zinc palladium fluoride (ZnPdF6) (space group R-3, rhombohedral), Al atom occupying a Zn lattice site (Al_{Zn})
functional: ML-DD-RSH-CAM
remark: further charges may be stable
(+/0) thermodynamic transition level above the valence band edge: 4.1 eV

magnesium tungstate (space group P2/c, monoclinic), Pt atom occupying a Mg lattice site (Pt_{Mg})
functional: ML-HSE06
remark: further charges may be stable
(+/0) thermodynamic transition level above the valence band edge: 3.1 eV

hafnium tantalum oxide (HfTa2O7) (space group Pa-3, cubic), Cl atom occupying an O lattice site (Cl_{O})
functional: ML-r²SCAN with HSE06 band edges
remark: further charges may be stable
(+/0) thermodynamic transition level above the valence band edge: 4.5 eV

Bi2S2Te (space group R3m, rhombohedral), Te-on-Bi antisite (Te_{Bi})
functional: ML-DD-RSH-CAM
remark: further charges may be stable
(+/0) thermodynamic transition level above the valence band edge: 1.1 eV

HO3Ta (space group R3c, rhombohedral), O vacancy (V_{O})
functional: ML-DD-RSH-CAM
remark: further charges may be stable
(+/0) thermodynamic transition level above the valence band edge: 5.3 eV

cesium mercury arsenide (Cs4HgAs2) (space group R-3m, rhombohedral), Cs-on-Hg antisite (Cs_{Hg})
functional: ML-DD-RSH-CAM
remark: further charges may be stable
(+/0) thermodynamic transition level above the valence band edge: 1.5 eV

gallium arsenide (space group F-43m, cubic), Ga-on-As antisite (Ga_{As})
functional: ML-r²SCAN with HSE06 band edges
remark: further charges may be stable
(+/0) thermodynamic transition level above the valence band edge: 0.2 eV

AlNOZn (space group Pca21, orthorhombic), Pd atom occupying an Al lattice site (Pd_{Al})
functional: ML-r²SCAN with HSE06 band edges
remark: further charges may be stable
(+/0) thermodynamic transition level above the valence band edge: 1.6 eV

ZrSi2O6 (space group C2/c), Si on Zr's site
functional: ML-DD-RSH-CAM
remark: further charges may be stable
(+/0) thermodynamic transition level above the valence band edge: 2.5 eV

sodium copper titanium sulfide (NaCuTiS3) (space group Pnma, orthorhombic), Nb atom occupying a Ti lattice site (Nb_{Ti})
functional: ML-HSE06
remark: further charges may be stable
(+/0) thermodynamic transition level above the valence band edge: 0.5 eV

As2PtSi3 (space group P1, triclinic), Sn atom occupying an As lattice site (Sn_{As})
functional: ML-DD-RSH-CAM
remark: further charges may be stable
(+/0) thermodynamic transition level above the valence band edge: 0.0 eV

lithium gallium titanium oxide (LiGaTi2O6) (space group C2/m, monoclinic), native Li interstitial (Li_{i})
functional: ML-r²SCAN with HSE06 band edges
remark: further charges may be stable
(+/0) thermodynamic transition level above the valence band edge: 4.0 eV

PbSb4Te7 (space group P-3m1, trigonal), Br atom occupying a Te lattice site (Br_{Te})
functional: ML-HSE06
remark: further charges may be stable
(+/0) thermodynamic transition level above the valence band edge: 0.5 eV

manganese molybdenum oxide (Mn3MoO5) (space group I4/mcm, tetragonal), Mo vacancy (V_{Mo})
functional: ML-HSE06
remark: further charges may be stable
(+/0) thermodynamic transition level above the valence band edge: 0.5 eV

Ga4GeO8 (space group C2/m, monoclinic), Al atom occupying a Ge lattice site (Al_{Ge})
functional: ML-HSE06
remark: further charges may be stable
(+/0) thermodynamic transition level above the valence band edge: 0.6 eV

β-aluminum fluoride, interstitial H (H_{i})
functional: ML-HSE06
remark: further charges may be stable
(+/0) thermodynamic transition level above the valence band edge: 7.0 eV